# Properties predicted by machine learning for real and hypothetical materials (not simulated directly)

[ML-r²SCAN + SOC] O5 Sn2 Sr1 (#12): r2SCAN band gap with spin-orbit coupling = 2.4 eV
[ML-r²SCAN + SOC] In4TeSe3 (R3m): r2SCAN band gap with spin-orbit coupling = 0.5 eV
[ML-r²SCAN + SOC] Cd2 O5 Re1 (#2): r2SCAN band gap with spin-orbit coupling = 0.6 eV
[ML-r²SCAN + SOC] C₂₀H₁₆La₆O₈Se₂ (#2): r2SCAN band gap with spin-orbit coupling = 2.8 eV